# A fitted model's guesses for materials that may not exist (not calculations)

InO (Pbca), (1 0 0) surface plane
functional: ML-r2SCAN
E_vac − E_VBM: 5.60 eV

Ca2Si3O8 (P21/c), (0 0 1) surface plane
functional: ML-r2SCAN
E_vac − E_VBM: 6.07 eV

Na3In2SbO6 (P1), (1 -1 0) surface plane
functional: ML-r2SCAN
E_vac − E_VBM: 4.38 eV

SbAsTeSe2 (R3m), (01-15) surface plane
functional: ML-r2SCAN
E_vac − E_VBM: 5.08 eV

RhGeTe (Pbca), (0 2 1) surface plane
functional: ML-r2SCAN+rVV10
E_vac − E_VBM: 5.10 eV

AuSiNS (P21/c), (1 0 -1) surface plane
functional: ML-r2SCAN+rVV10
E_vac − E_VBM: 5.76 eV

AgAu2TaTe4 (I222), (010) surface
functional: ML-r2SCAN+rVV10
E_vac − E_VBM: 5.15 eV

CsBiMoSe5 (P3), (10-12) surface plane
functional: ML-r2SCAN+rVV10
E_vac − E_VBM: 5.02 eV

Sr2ScNbO6 (P21/c), (1 0 -1) surface plane
functional: ML-r2SCAN
E_vac − E_VBM: 5.96 eV

Cu2MgGeO4 (P2/c), (0 0 1) surface plane
functional: ML-r2SCAN
E_vac − E_VBM: 4.75 eV

Sn2TeI2 (R-3m), (0001) surface plane
functional: ML-r2SCAN+rVV10
E_vac − E_VBM: 5.46 eV

AuAsO4 (Cc), (0 1 0) surface plane
functional: ML-r2SCAN+rVV10
E_vac − E_VBM: 7.94 eV